Surrogate-model predictions

Q: What does surrogate hybrid DFT (HSE06) give for a vacant F site complexed with an As atom occupying a F lattice site (Va_F–As_F) in fluorite calcium fluoride?
A: The complex binding energy (As_F³⁺ + Va_F¹⁺ ⇌ (As_F–Va_F)⁴⁺, positive if bound) is -0.31 eV.

Q: What does estimated hybrid DFT (HSE06) give for a Hf atom occupying a Ge lattice site complexed with a Cu atom occupying a Ge lattice site (Hf_Ge–Cu_Ge) in quartz-type germania?
A: The complex binding energy (neutral pair from neutral constituents, positive if bound) is 0.7 eV.

Task: estimate the ML-estimated hybrid DFT (HSE06) result for B on Sr's site next to Hf on Ti's site in tetragonal SrTiO3 in I4/mcm.
Answer: complex binding energy (B_Sr¹⁺ + Hf_Ti⁰ ⇌ (B_Sr–Hf_Ti)¹⁺, positive if bound) 0.13 eV

Q: What does ML-predicted hybrid DFT (HSE06) give for a Te atom occupying an O lattice site complexed with a F atom occupying an O lattice site (Te_O–F_O) in alpha-tin monoxide?
A: The complex binding energy (neutral pair from neutral constituents, positive if bound) is 0.2 eV.

Task: estimate the ML-hybrid DFT (HSE06) result for the Ga self-interstitial complexed with a C atom occupying a Ga lattice site (Gaᵢ–C_Ga) in alpha-gallium nitride.
Answer: complex binding energy (neutral pair from neutral constituents, positive if bound) 4.29 eV

Task: estimate the ML-hybrid DFT (HSE06) result for B on Ge's site next to Se on Ge's site in diamond-cubic Ge in Fd-3m.
Answer: complex binding energy (neutral pair from neutral constituents, positive if bound) 1.16 eV

Task: estimate the estimated hybrid DFT (HSE06) result for Cu in an interstitial position complexed with a Cl atom occupying an O lattice site (Cuᵢ–Cl_O) in α-aluminum oxide in No. 167.
Answer: complex binding energy (Cl_O¹⁺ + Cuᵢ²⁺ ⇌ (Cl_O–Cuᵢ)³⁺, positive if bound) -0.49 eV

Task: estimate the ML-estimated hybrid DFT (HSE06) result for Ni in an interstitial position complexed with a Ge atom occupying a Ga lattice site (Niᵢ–Ge_Ga) in beta-gallium(III) oxide in No. 12.
Answer: complex binding energy (Ge_Ga¹⁺ + Niᵢ²⁺ ⇌ (Ge_Ga–Niᵢ)³⁺, positive if bound) -0.87 eV

Task: estimate the ML-estimated hybrid DFT (HSE06) result for a Ta atom occupying a Si lattice site complexed with a Ga atom occupying a Si lattice site (Ta_Si–Ga_Si) in β-silicon nitride in No. 176.
Answer: complex binding energy (Ga_Si⁰ + Ta_Si¹⁺ ⇌ (Ga_Si–Ta_Si)¹⁺, positive if bound) 0.16 eV

Task: estimate the estimated hybrid DFT (HSE06) result for a N atom occupying an O lattice site complexed with a Mo atom occupying a La lattice site (N_O–Mo_La) in hexagonal lanthana.
Answer: complex binding energy (Fermi energy at mid-gap, positive if bound) 1.07 eV

Task: estimate the ML-hybrid DFT (HSE06) result for interstitial H next to interstitial Mn in cubic Y2O3 in Ia-3.
Answer: complex binding energy (Hᵢ¹⁺ + Mnᵢ³⁺ ⇌ (Hᵢ–Mnᵢ)⁴⁺, positive if bound) -0.69 eV

Task: estimate the surrogate hybrid DFT (HSE06) result for a Hf atom occupying a W lattice site complexed with a Cl atom occupying a Se lattice site (Hf_W–Cl_Se) in 2H-tungsten diselenide.
Answer: complex binding energy (Fermi energy at mid-gap, positive if bound) 1.39 eV

Task: estimate the ML-predicted hybrid DFT (HSE06) result for Ga on C's site next to N on Si's site in 4H-SiC in P63mc.
Answer: complex binding energy (neutral pair from neutral constituents, positive if bound) 3.34 eV

Q: What does ML-estimated hybrid DFT (HSE06) give for antisite O on the Hf sublattice complexed with a B atom occupying a Hf lattice site (O_Hf–B_Hf) in orthorhombic hafnia in No. 29?
A: The complex binding energy (B_Hf³⁻ + O_Hf⁵⁻ ⇌ (B_Hf–O_Hf)⁸⁻, positive if bound) is -0.54 eV.

Task: estimate the ML-predicted hybrid DFT (HSE06) result for Cl on O's site next to a vacancy of O in wurtzite BeO in P63mc.
Answer: complex binding energy (Cl_O¹⁺ + Va_O²⁺ ⇌ (Cl_O–Va_O)³⁺, positive if bound) -0.9 eV

Task: estimate the ML-hybrid DFT (HSE06) result for Ca on Ga's site next to a vacancy of Ga in zinc-blende GaSb in F-43m.
Answer: complex binding energy (neutral pair from neutral constituents, positive if bound) 0.51 eV

Task: estimate the ML-hybrid DFT (HSE06) result for a Ge atom occupying a Zn lattice site complexed with a F atom occupying an O lattice site (Ge_Zn–F_O) in wurtzite zinc oxide.
Answer: complex binding energy (neutral pair from neutral constituents, positive if bound) 0.48 eV

Task: estimate the estimated hybrid DFT (HSE06) result for an Y atom occupying a Si lattice site complexed with an As atom occupying a Zr lattice site (Y_Si–As_Zr) in zircon (ZrSiO₄).
Answer: complex binding energy (neutral pair from neutral constituents, positive if bound) 4.12 eV

Task: estimate the surrogate hybrid DFT (HSE06) result for a Li atom occupying a Si lattice site complexed with a B atom occupying a Si lattice site (Li_Si–B_Si) in low quartz (silica).
Answer: complex binding energy (neutral pair from neutral constituents, positive if bound) 2.37 eV

Q: What does ML-predicted hybrid DFT (HSE06) give for As on In's site next to N on P's site in zinc-blende InP in F-43m?
A: The complex binding energy (Fermi energy at the conduction band edge, positive if bound) is 0.62 eV.

Q: What does surrogate hybrid DFT (HSE06) give for Ni in an interstitial position complexed with N in an interstitial position (Niᵢ–Nᵢ) in silicon-I?
A: The complex binding energy (Fermi energy at mid-gap, positive if bound) is 0.76 eV.

Q: What does surrogate hybrid DFT (HSE06) give for a Be atom occupying a Ga lattice site complexed with a B atom occupying a Ga lattice site (Be_Ga–B_Ga) in cubic gallium arsenide?
A: The complex binding energy (neutral pair from neutral constituents, positive if bound) is -0.07 eV.

Task: estimate the ML-estimated hybrid DFT (HSE06) result for a vacant Sc site complexed with a Mo atom occupying a Sc lattice site (Va_Sc–Mo_Sc) in cubic scandia in No. 206.
Answer: complex binding energy (Mo_Sc²⁺ + Va_Sc³⁻ ⇌ (Mo_Sc–Va_Sc)¹⁻, positive if bound) 1.89 eV

Task: estimate the surrogate hybrid DFT (HSE06) result for Ni in an interstitial position complexed with a Ti atom occupying a Zr lattice site (Niᵢ–Ti_Zr) in monoclinic zirconium dioxide.
Answer: complex binding energy (Ti_Zr⁰ + Niᵢ⁰ ⇌ (Ti_Zr–Niᵢ)⁰, positive if bound) 0.53 eV

Q: What does estimated hybrid DFT (HSE06) give for H in an interstitial position complexed with a Be atom occupying a Ge lattice site (Hᵢ–Be_Ge) in zincblende Si₀.₅Ge₀.₅ (compositionally ordered alloy)?
A: The complex binding energy (Be_Ge²⁻ + Hᵢ¹⁺ ⇌ (Be_Ge–Hᵢ)¹⁻, positive if bound) is 1.28 eV.

Q: What does surrogate hybrid DFT (HSE06) give for Fe in an interstitial position complexed with an Ag atom occupying a Mg lattice site (Feᵢ–Ag_Mg) in rocksalt magnesium oxide?
A: The complex binding energy (neutral pair from neutral constituents, positive if bound) is 3.38 eV.

Q: What does ML-predicted hybrid DFT (HSE06) give for H in an interstitial position complexed with a Li atom occupying a B lattice site (Hᵢ–Li_B) in cubic boron arsenide?
A: The complex binding energy (neutral pair from neutral constituents, positive if bound) is 1.97 eV.

Q: What does ML-predicted hybrid DFT (HSE06) give for Sb on Al's site next to a vacancy of Al in rhombohedral LaAlO3 in R-3c?
A: The complex binding energy (Sb_Al²⁺ + Va_Al⁰ ⇌ (Sb_Al–Va_Al)²⁺, positive if bound) is 0.43 eV.

Q: What does surrogate hybrid DFT (HSE06) give for a Mg atom occupying an In lattice site complexed with a La atom occupying an In lattice site (Mg_In–La_In) in cubic indium(III) oxide?
A: The complex binding energy (neutral pair from neutral constituents, positive if bound) is 0.34 eV.

Task: estimate the ML-hybrid DFT (HSE06) result for an O atom occupying a S lattice site complexed with an O atom occupying a S lattice site (O_S–O_S) in zincblende zinc sulphide.
Answer: complex binding energy (O_S⁰ + O_S¹⁺ ⇌ (O_S–O_S)¹⁺, positive if bound) 0.29 eV

Q: What does ML-predicted hybrid DFT (HSE06) give for W on In's site next to Zr on In's site in InGaZnO4 in P2/m (an ordered alloy)?
A: The complex binding energy (Fermi energy at the conduction band edge, positive if bound) is -0.17 eV.

Q: What does ML-predicted hybrid DFT (HSE06) give for a Ge atom occupying a B lattice site complexed with a C atom occupying a N lattice site (Ge_B–C_N) in hexagonal boron nitride?
A: The complex binding energy (Fermi energy at the valence band edge, positive if bound) is 0.51 eV.